Machine-learning estimates, not calculations

At the ML-estimated HSE06 hybrid DFT level, Ti on Hf's site next to interstitial Mn in monoclinic HfO2 (space group P21/c) (remark: shallow levels aren't counted) shows an E(+/0) - E_VBM of 3.35 eV.
According to ML-predicted HSE06 hybrid DFT, a Cl_O-Ca_Al pair in θ-aluminum oxide (space group C2/m, No. 12) (remark: shallow levels aren't counted) has an E(+/0) - E_VBM of 0.56 eV.
According to ML-estimated HSE06 hybrid DFT, F on As's site next to Hf on Ga's site in zinc-blende GaAs (space group F-43m) has a binding energy of the complex (energy cost of separating the pair) for F_As× + Hf_Ga• ⇌ (F_As-Hf_Ga)• of 0.82 eV.
At the ML-estimated HSE06 hybrid DFT level, an Y_In-O_P pair in InP (indium(III) phosphide) shows a binding energy of the complex (energy cost of separating the pair) for O_P× + Y_In× ⇌ (O_P-Y_In)× of 0.63 eV.
According to ML-HSE06 hybrid DFT, a Sb_Si-Be_Si pair in 3C-silicon carbide (space group F4̄3m, No. 216) has a binding energy of the complex (energy cost of separating the pair) for Be_Si′′ + Sb_Si• ⇌ (Be_Si-Sb_Si)′ of 1.01 eV.
According to ML-HSE06 hybrid DFT, migration of the F interstitial in ZnO (zinc(II) oxide) (+1 charge state) has a migration barrier of 1.69 eV.
According to ML-HSE06 hybrid DFT, a Cuᵢ-N_O pair in MgO (magnesia) (remark: shallow levels aren't counted) has an E(+/0) - E_VBM of 3.18 eV.
At the surrogate HSE06 hybrid DFT level, Ba on Zr's site next to Ti on Zr's site in monoclinic ZrO2 (space group P21/c) (remark: shallow levels aren't counted) shows an E(0/2-) - E_VBM of 1.75 eV.